Properties predicted by machine learning for known or invented materials

Q: What does ML-r2SCAN+rVV10 give for single-layer ZrS3 contacted by TiTe2?
A: The unrelaxed work of adhesion is 0.3 J/m^2.

Task: estimate the ML-r2SCAN with HSE06 band edges result for Sn on Ge's site in Ge3Si13 (P1) (remark: further charges may be stable).
Answer: transition level ε(-/0) measured from the VBM 1.5 eV

Task: estimate the ML-r2SCAN+rVV10 with HSE06 band edges result for a monoclinic Nb2O5(111)/orthorhombic YF3(101) junction.
Answer: valence band step from YF3 to Nb2O5 2.7 eV

Q: What does ML-DD-RSH-CAM give for the H interstitial (H_i) in Y5ScN6 (No. 12) (remark: further charges may be stable)?
A: The transition level ε(0/+) measured from the VBM is 1.1 eV.

Task: estimate the ML-r²SCAN result for In5P3Te2S (Pmm2).
Answer: ε∞ 9

Task: estimate the ML-HSEsol result for HfCdP2 (P3m1) (remark: without LO-TO splitting).
Answer: highest optical phonon frequency at Γ 370 cm-1

Task: estimate the ML-r2SCAN, quasi-harmonic to first order result for NaAg2BiO4 (No. 129).
Answer: mean linear thermal expansion coefficient at room temperature from r2SCAN 13 ×10⁻⁶ K⁻¹

Q: What does ML-r²SCAN give for a neutral H vacancy in Mg2RhH4 (Immm) (H-rich)?
A: The ΔEf is 0.5 eV.

Task: estimate the ML-r2SCAN with hybrid band edges result for the a-Al0.8Si0.2O1.37Zn0.15/Ge heterojunction (remark: a learned potential made the glass; this method failed a lab check).
Answer: electron injection barrier 2.6 eV

Q: What does ML-r²SCAN give for La2PdPt10 (No. 139)?
A: The predicted band gap is 0.0 eV.

Q: What does ML-r2SCAN+U give for SrYCoO4 (No. 174) (remark: without LO-TO splitting)?
A: The highest optical phonon frequency at Γ is 671 cm-1.

Task: estimate the ML-r2SCAN with HSE06's shift result for zirconium hafnium oxynitride glass (Hf/(Zr+Hf) = 0.31, N/(N+O) = 0.12) (remark: a learned potential made the glass; this method failed a lab check).
Answer: predicted Tauc gap 4.0 eV

Task: estimate the ML-r2SCAN+rVV10 result for single-layer BiOBr contacted by Pd(110).
Answer: unrelaxed work of adhesion 0.8 J/m^2

Task: estimate the ML-GGA-PBEsol result for KHgSn (No. 12).
Answer: shear modulus G 12 GPa

Q: What does ML-r2SCAN+rVV10 with HSE06 band edges give for Ti incorporated on the vanadium sublattice (Ti_V) in V2O3(SeO3)2 (No. 14) (under the most favorable growth conditions for the defect) (remark: further charges may be stable)?
A: The formation energy for EF in the middle of the band gap is 1.5 eV.

Q: What does ML-r2SCAN+rVV10 with HSE06 band edges give for single-layer PtSe2 contacted by RuAl(110) (remark: this method failed a lab check)?
A: The Schottky barrier Φn is 1.1 eV.

Q: What does ML-r2SCAN+rVV10 with HSE06 band edges give for an orthorhombic Sr3P4(110)/zinc-blende AlSb(110) junction?
A: The valence band step from AlSb to Sr3P4 is -0.3 eV.

Task: estimate the ML-r²SCAN result for a (11-20) slab of La2Pt2I (No. 187).
Answer: workfunction 3.1 eV

Q: What does ML-r²SCAN give for Zr0.59La0.41O1.79 glass (remark: a learned potential made the glass)?
A: The dielectric constant κ (static) is 25.

Task: estimate the ML-r2SCAN with HSE06 band edges result for Tc incorporated on the Si sublattice (Tc_Si) in silicon(IV) sulfide (No. 122) (remark: further charges may be stable).
Answer: transition level ε(0/+) measured from the VBM 1.2 eV

Q: What does ML-r²SCAN give for PdIn2O4 (No. 14)?
A: The incompressibility is 163 GPa.

Task: estimate the ML-r²SCAN result for Sr8Ag2Au (No. 81).
Answer: heat of formation -0.2 eV/atom

Task: estimate the ML-r2SCAN+rVV10 result for rhombohedral Ni3C(01-12)/cubic GaP(110) (remark: this method failed a lab check).
Answer: work of separation 2.8 J/m^2

Task: estimate the ML-r2SCAN and r2SCAN+rVV10 result for Ba2CdS5 (Pnma).
Answer: static relative permittivity 11